These calculated values have been blurred a little, so none is exact.

Approximate hybrid DFT (HSE06) puts the binding energy (positive if they attract) (between neutral defects) for the tungsten–fluorine complex (W_Mo–F_S) in molybdenite (molybdenum disulfide) (P63/mmc) at about 0.32 eV.
As for the carbon–indium complex (C_i–In_Si) in c-silicon, the binding energy (positive if they attract) (In_Si(-1) + C_i(0) → In_Si–C_i(-1)) with approximate DFT (r2SCAN) comes out at about 0.6 eV.
Using approximate DFT (r2SCAN), we find that the segregation energy (from the interior of Al0.5Ga0.5As) for Cu as an interstitial at the interface of Al0.5Ga0.5As on GaAs(001) (0.78×10¹⁴ per cm²) is about -0.01 eV.
The entry for interstitial zinc diffusion in θ-alumina (C2/m, 2+ charge state) records the approximate DFT (r2SCAN) upper bound on the migration barrier (in all three dimensions) as about 2.4 eV.
If you need the migration barrier (within the (0 0 1) plane) for diffusion of the Fe_La-V_La complex in hexagonal lanthanum oxide (P-3m1, 3- charge state, unpaired electrons: 5), approximate DFT (r2SCAN) gives 1.45 eV.
Within approximate DFT (r2SCAN), the energy relative to the main interface site (in place of Si, in the first atomic layer of Si) for substitutional In on Ge or Si sites at the Si0.75Ge0.25/Si(110) interface (at a coverage of 1.19 × 10¹⁴ atoms cm⁻²) (remark: the alloy is an ordered stand-in) comes to 0.00 eV.
Our approximate hybrid DFT (HSE06) estimate of the metastable transition level below conduction band (-3/-4) for the vacancy–hafnium complex (V_Si–Hf_Si) in beta-silicon nitride (remark: Hf_Si–v_Si(-4) may not be converged; Hf_Si–v_Si can rearrange into a lower defect) is about 3.59 eV.
For interstitial sulfur diffusion in rhombohedral lanthanum aluminate (R-3c, 2- charge state), the approximate DFT (r2SCAN) migration barrier (in all three dimensions) is 1.7 eV.
The table lists the approximate r²SCAN+rVV10 with HSE06 band edges hole barrier from the lower sheet into the upper for GaS/WSi2N4 bilayer (remark: this method failed a lab check: barrier for holes) as 1.08 eV.
For a system consisting of Te incorporated on the As sublattice at the Al0.5Ga0.5As-on-GaAs(001) interface (at a coverage of 1.56 × 10¹⁴ atoms cm⁻²), the approximate DFT (r2SCAN) partition energy (inside Al0.5Ga0.5As less inside GaAs) is about 0.1 eV.
For a system consisting of monolayer Bi2Te3 on RuAl(110) (remark: the sheet didn't stay whole; this method failed a lab check: a barrier's change between two contacts, against spectra), the approximate r²SCAN+rVV10 with HSE06 band edges electron barrier is -0.37 eV.
For the Ru (20-21) GB + O interstitial (site #2), approximate r²SCAN (Ansatz, relaxing) gives the segregation energy per defect as about -0.87 eV.
The approximate hybrid DFT (HSE06) number for the binding energy (positive if they attract) (between neutral defects) of the carbon–carbon complex (C_O–C_O) in monoclinic hafnium oxide (P21/c) (remark: a level of C_O–C_O may be missing) is about 5.43 eV.
With approximate DFT (r2SCAN), the upper bound on the migration barrier (within the (2 0 -1) plane) for interstitial lanthanum diffusion in θ-alumina (C2/m, 3+ charge state) is about 2.43 eV.
Applied to S in place of As at the interface of Al0.5Ga0.5As on GaAs(001) (1.56×10¹⁴ per cm²), approximate DFT (r2SCAN) gives the partition energy (inside Al0.5Ga0.5As less inside GaAs) as -0.17 eV.
